Surrogate-model predictions

Within ML-HSE06, interstitial Be next to interstitial H in monoclinic HfO2 (remark: shallow levels aren't counted) is found to have a +1/-1 charge-state transition energy above the VBM of 4.88 eV.
The 1NN complex of F on the C sublattice with a single Ga atom replacing C in 4H-SiC was studied in ML-predicted HSE06, where its binding energy (attraction positive) for F_C(+3) + Ga_C(-1) → F_C–Ga_C(+2) equals 2.07 eV.